Machine-learning estimates

compound & symmetry & case & method & remark & result \\
\hline
glassy Ta–P–Si–Ba–O (14.6 at.% Ta, 8.5 at.% P, 4.3 at.% Si, 3 at.% Ba and 69.5 at.% O) & - & - & ML-r2SCAN meta-GGA & a learned potential made the glass & total dielectric constant (electronic + ionic) 10.9 \\
Sn/Cd2SeTe(001) contact & - & - & ML-r2SCAN meta-GGA & - & areal energy density of the interface 0.33 J/m² \\
Pd2ScNa & Pnma & (102)-oriented surface & ML-r2SCAN meta-GGA & - & vacuum work function 2.98 eV \\
CuZn(110) bonded to TiO2(100) (rutile structure) & - & - & ML-r²SCAN+rVV10 & this method failed a lab check & work of interfacial separation per unit area 0.62 J/m² \\
Fd-3m C(111) on F-43m ZnTe(111)B, fit 2 & - & - & ML-r²SCAN+rVV10 with HSE06 band edges & - & VBO (film relative to the substrate) -0.66 eV \\
VAu3S4 & P-43m & hydrogen in an interstitial position (H_i) & ML-DD-RSH-CAM & further charges may be stable & ε(+/0) − E_v 0.28 eV \\
In7RhBr12 & R-3 & - & ML-r²SCAN+rVV10 & - & electron effective mass 2.42 mₑ \\
Rh2SiO4 & Fd-3m & (111)-oriented surface & ML-r2SCAN meta-GGA & - & surface energy 1.39 J/m² \\
ML SnSe2/IrO2(110) interface & - & - & ML-r²SCAN+rVV10 with HSE06 band edges & this method failed a lab check & electron injection barrier 0.49 eV \\
SnY4Ge2O12 & P1 & germanium on the yttrium site (GeY) & ML-HSE06 hybrid DFT & further charges may be stable & ε(0/-) − E_v 3.15 eV \\
YCr(BO3)2 & R-3 & - & ML-HSE06 hybrid DFT & - & optical permittivity ε_opt 3.49 \\
MgCaS2 & Pmmn & - & ML-r²SCAN and r²SCAN+rVV10 & - & static ε_r 15.3 \\
junction between In0.75Ga0.25P and GaAs0.75P0.25, pseudomorphic on Si0.25Ge0.75(001) & - & - & ML-HSE06 + SOC & this method failed a lab check & CBO (second layer relative to the first layer) 0.20 eV \\
Cu3Au(111) on ZrO2(100) (polar orthorhombic hafnia structure) & - & - & ML-r²SCAN+rVV10 with HSE06 band edges & - & electron injection barrier 1.45 eV \\
Zn11MgGdLa3 & P2/m & - & ML-r2SCAN meta-GGA & - & G 28.5 GPa \\
Mg on InGaAs2(110) & - & - & ML-r2SCAN meta-GGA & - & areal energy density of the interface -0.43 J/m² \\